Machine-learning estimates, not calculations

[ML-estimated r²SCAN+rVV10] R3m Sb2TeSe2(0001) on P42/mnm SnO2(101): work of separation = 0.43 J/m2
[ML-estimated r²SCAN+rVV10] YMg (110) grown on Ni5Ge3 (100): work of separation = 3.32 J/m2